Surrogate-model predictions

monoclinic HfO$_2$ in No. 14, Y substitutional on Hf adjacent to the Li interstitial; ML-predicted DFT-HSE06 (remark: shallow levels aren't counted); (0/-1) acceptor level above the valence band 5.58 eV
diamond cubic Si in Fd-3m, interstitial H next to interstitial Na; ML-predicted DFT-HSE06 (remark: shallow levels aren't counted); (+2/0) transition level above the valence band 0.14 eV
bixbyite In$_2$O$_3$, F interstitial adjacent to interstitial O; ML-DFT-HSE06 (remark: shallow levels aren't counted); (0/-1) acceptor level above the valence band 1.52 eV
cubic diamond (C), substitutional N adjacent to substitutional O; surrogate DFT-HSE06 (remark: shallow levels aren't counted); (0/-1) acceptor level above the valence band 3.42 eV
monoclinic Ga$_2$O$_3$, Sb substitutional on Ga adjacent to a Ti substitutional on Ga; estimated DFT-HSE06 (remark: shallow levels aren't counted); (+1/0) donor level above the valence band 3.66 eV
4H-SiC, Mg substitutional on Si adjacent to a Si-on-C antisite defect; surrogate DFT-HSE06 (remark: shallow levels aren't counted); (+2/0) transition level above the valence band 0.92 eV
HfSiO4 in I41/amd, Mo on Si's site next to interstitial Co; estimated DFT-HSE06 (remark: shallow levels aren't counted); (+2/+1) double donor level above the valence band 3.17 eV
HfZrO$_4$ in No. 7, S substitutional on O adjacent to an Y substitutional on Zr, alloy with ordered site occupancy; estimated DFT-HSE06 (remark: shallow levels aren't counted); (+1/-1) transition level above the valence band 2.29 eV
Si$_2$N$_2$O in No. 36, Ti substitutional on Si adjacent to a Zr substitutional on Si; ML-estimated DFT-HSE06 (remark: shallow levels aren't counted); (-1/-2) double acceptor level above the valence band 5.76 eV
quartz (SiO$_2$) in No. 154, Be substitutional on Si adjacent to a Sr substitutional on Si; ML-DFT-HSE06 (remark: shallow levels aren't counted); (+2/+1) double donor level above the valence band 0.38 eV
wurtzite GaN in P63mc, Nb on Ga's site next to Zn on Ga's site; estimated DFT-HSE06 (remark: shallow levels aren't counted); (+1/0) donor level above the valence band 2.55 eV
α-Al$_2$O$_3$, La substitutional on Al adjacent to the Mn interstitial; ML-estimated DFT-HSE06 (remark: shallow levels aren't counted); (+2/+1) double donor level above the valence band 3.51 eV